# Values estimated by a neural network for real and hypothetical materials (not simulated directly)

compound; space group; case; theory; remark; result
rhombohedral Ba2MgCo6O12; R-3; -; ML-GW (G0W0@r2SCAN); -; predicted band-gap energy 2.26 eV
triclinic Li6Cd2Ta5Sb5O30; P1; -; ML-r²SCAN; -; bulk modulus B_0 152 GPa
orthorhombic Hf2InB2; Cmmm; -; ML-r²SCAN; -; predicted band-gap energy 0.00 eV
amorphous SiO2/HfO2 stack with an oxide layer whose cations are 50% indium and 50% strontium; -; -; ML-r²SCAN; "a learned potential made the glass; this method failed a lab check; the HfO2 is largely crystalline"; ΔV_th -0.776 V
monoclinic Y6Ge2TeS3; C2/m; -; ML-r²SCAN; -; predicted band-gap energy 0.00 eV
cubic Ca2HF3; Pn-3m; -; ML-r²SCAN; -; modulus of rigidity (G) 42.4 GPa
trigonal Ba2H3At; P-3m1; T = 300 K; ML-r²SCAN; -; isotopically pure lattice thermal conductivity 1.95 W m⁻¹ K⁻¹
cubic trisodium trithioarsenite; P2_13; -; ML-r²SCAN; -; high-frequency dielectric constant 4.19
hexagonal actinium(III) chloride; P6_3/m; dysprosium dopant on an actinium site; ML-r2SCAN+rVV10 with HSE06 band edges; "further charges may be stable; 4f levels left out"; (0/-) level relative to the valence band maximum 6.37 eV
CaTiNiO4; P4212; -; ML-r²SCAN; -; total (electronic + ionic) dielectric constant 16.4
Gd2YMo2BrO10; P-1; -; ML-r²SCAN; -; modulus of rigidity (G) 35.6 GPa
SmZr2Sb3; P-3m1; (01-13) surface; ML-r²SCAN; -; work function Φ 3.84 eV